Estimates from a network trained on simulations for real and hypothetical materials (not first-principles results).

ML-r2SCAN meta-GGA run on KBaF6 (#163) finished: predicted band gap = 1.57 eV